Surrogate-model predictions

We ran ML-HSE06 on a complex of an As_Si substitution and a manganese interstitial in 4H-SiC and found that its charge-conserving binding energy for As_Si(+1) + Mn_i(+2) → As_Si–Mn_i(+3) is -1.05 eV.

We ran ML-predicted r2SCAN on Mn on interstitial sites carrying total charge +2 in Hf0.5Zr0.5O2 in hafnia's polar orthorhombic form, with Hf and Zr in alternate (001) planes and found that its rate-limiting migration barrier is 2.36 eV.